Estimated by a model fitted to DFT

cubic LaTe (100)/cubic TmAu (110) interface by ML-predicted r2SCAN+rVV10 -> work per unit area to separate the interface into two free surfaces 1.25 J/m^2
cubic ZnTe (100)/rhombohedral KSmS₂ (101̄4) interface by ML-predicted r2SCAN+rVV10 -> work per unit area to separate the interface into two free surfaces 0.61 J/m^2